Estimates from a network trained on simulations for known or invented materials (not simulated directly):

With ML-r2SCAN+U, we obtain for Fe<sub>2</sub>CuSi<sub>2</sub>O<sub>7</sub> [Cmc2<sub>1</sub>] a predicted band gap of 0.77 eV.
Calculations on Ag<sub>2</sub>NiO<sub>2</sub> [R-3m] with ML-r²SCAN yield a predicted band gap of 0.00 eV.
Calculations on BiSc<sub>6</sub>Se<sub>3</sub> [P2<sub>1</sub>/m] with ML-GGA-PBEsol yield a predicted band gap of 0.00 eV.
With ML-r²SCAN, we obtain for CdIn<sub>29</sub>GeBiP<sub>30</sub> [I-4] a predicted band gap of 0.38 eV.